Estimated by a model fitted to DFT

| Crystal | Method | Ideal work of separation (W_sep) [J/m^2] |
|---|---|---|
| P63/mmc Tl(0001) covered by P63mc Ru7B3(0001) | ML-r2SCAN+rVV10 | 2.68 |
| R-3m CdCN2(11-20) covered by Pm-3m KTaO3(110) | ML-r2SCAN+rVV10 | 1 |